Surrogate-model predictions

monoclinic HfO2, first-neighbour pair formed by Ta at a site normally held by Hf and Na at a site normally held by Hf / ML-estimated HSE06 (remark: shallow levels aren't counted) / ε(-2/-3) referenced to the valence band edge 5.26 eV